Surrogate-model predictions for known or invented materials (not simulated directly)

Calculations on TaAlMnO6 (space group P42nm) with ML-r2SCAN+U yield a vibrational free energy at 1000 K of -155 meV per atom.
With ML-r2SCAN+rVV10 with HSE06 band edges, we obtain for P-421m BaSe3(100) on P-4m2 InGaP2(100) [zincblende (110)] a conduction band lineup (film measured from the substrate) of -0.38 eV.
With ML-r2SCAN, we obtain for Au3Pt4Mn2 (space group C2/m) a ρλ of 17.1 ×10⁻¹⁶ Ω m².
Calculations on LaY2Ag (space group P4/mmm) with ML-r2SCAN yield a mean acoustic wave velocity of 2.25 km/s.
With ML-r2SCAN shifted to the HSE06 gap, we obtain for Ba2BiRuO6 (space group Fm-3m) a lowest photon energy with direct absorption coefficient α_dir ≥ 10 μm⁻¹ of 2.16 eV.
Calculations on Cd2HgTe3 (space group Fdd2) with ML-r2SCAN yield an atomization energy per atom with SOC of 1.93 eV per atom.
With ML-r2SCAN, we obtain for the (11-2) surface of MoPt15B16 (space group Cm) a mean in-plane tensile surface stress of 2.59 N/m.
With ML-r2SCAN+rVV10 shifted to the HSE06 gap, we obtain for C5H18B9N (space group P-1) a predicted absorption onset relative to the band gap of 0.052 eV.
With ML-r2SCAN, we obtain for CuPrPO (space group P4/nmm) a N(EF) of 0.345 per eV per atom.
Calculations on Sn4Au3Na (space group P63mc) with ML-r2SCAN yield an optical dielectric constant (imaginary part, 633 nm) of 29.4.
Calculations on CrInMgSe3 (space group P21/m) with ML-r2SCAN yield an elastic stiffness constant C12 of 20 GPa.
Calculations on an interstitial hydrogen atom in SiO2 (space group C2221) with ML-r2SCAN with HSE06 band edges (remark: further charges may be stable) yield a (−1/0) charge transition level below the CBM of 2.47 eV.